Machine-learning estimates for known or invented materials (not calculations).

Task: estimate the ML-r2SCAN result for AsAu4Ga3La2 (space group P-4m2, #115).
Answer: localized surface plasmon resonance quality factor −ε_1/ε_2 at 633 nm 0.2